Approximate values from a learned model for known or invented materials:

ML-HSE06 hybrid DFT run on CuLiO9Ta3 (space group #52) finished: reflectance R (hν < E_g) = 0.130
ML-r2SCAN and r2SCAN+rVV10 run on K4GaPS2 (space group Fmm2) finished: reflectance R (hν < E_g) = 0.115
ML-r2SCAN and r2SCAN+rVV10 run on AsSe3Tl3 (space group #160) finished: reflectance R (hν < E_g) = 0.285
ML-r2SCAN+U and HSE06 run on CaCuO10Se4 (space group #2) finished: reflectance R (hν < E_g) = 0.083
ML-HSE06 hybrid DFT run on CsLi(NH2)2 (space group Pnma) finished: reflectance R (hν < E_g) = 0.0618
ML-HSE06 hybrid DFT run on K2Sr2UO2S4 (space group P-1) finished: reflectance R (hν < E_g) = 0.105
ML-r2SCAN+U and HSE06 run on CoCuF6Rb2 (space group #65) finished: reflectance R (hν < E_g) = 0.0462
ML-r2SCAN+U and HSE06 run on MoO8Ti2Tl (space group #2) finished: reflectance R (hν < E_g) = 0.146
ML-r2SCAN meta-GGA run on BiO4Te (space group #5) finished: reflectance R (hν < E_g) = 0.153
ML-HSE06 hybrid DFT run on O15Sm5V3 (space group #30) finished: reflectance R (hν < E_g) = 0.107
ML-HSE06 hybrid DFT run on ordered TlSi0.5Ge0.5AsO6 (space group #4) finished: reflectance R (hν < E_g) = 0.109
ML-HSE06 hybrid DFT run on Ba2Y2NiBiO9 (space group C2) finished: reflectance R (hν < E_g) = 0.137
ML-HSE06 hybrid DFT run on CsCu5S3 (space group Pmma) finished: reflectance R (hν < E_g) = 0.197
ML-r2SCAN and r2SCAN+rVV10 run on RbCu2ICl2 (space group P21/m) finished: reflectance R (hν < E_g) = 0.096
ML-HSE06 hybrid DFT run on FH3InO3Rb (space group #14) finished: reflectance R (hν < E_g) = 0.0499
ML-HSE06 hybrid DFT run on BaH8Mg3 (space group #119) finished: reflectance R (hν < E_g) = 0.103